Predictions of a model fitted to DFT (not first-principles results).

With ML-r2SCAN+rVV10, we obtain for cubic HfAg3RbS4 (P-43m) an effective hole mass of 0.91 m₀. Calculations on NbCr2 on CdZnTe2(110) with ML-r2SCAN yield an interface energy E_int of 1.05 J/m². With ML-r2SCAN, we obtain for monoclinic Sm2LiSbO6 (P2_1/c) (remark: without LO-TO splitting) a top zone-centre optical mode of 671 cm^-1. Calculations on Al and Co on each other's sites in orthorhombic Si2Co3Al9 (Cmcm) (charge: 0) with ML-r2SCAN yield a formation energy of a close antisite pair of 1.88 eV. With ML-r2SCAN, we obtain for orthorhombic GeZr3NiIr2Al2 (Amm2) a bare plasma frequency ωpl of 3.12 eV. With ML-r2SCAN, we obtain for triclinic WCuZn2O6 (P-1) (calculated at 300 K) a lattice thermal conductivity without isotope scattering of 4.1 W m⁻¹ K⁻¹. With ML-r2SCAN and r2SCAN+rVV10, we obtain for tetragonal FeInMgTe4 (I-4) an εs of 11.5. With ML-r2SCAN, we obtain for a (100) slab of tetragonal NiGa2S4 (nickel gallium sulfide) (I-4) an ionization energy of 6.04 eV.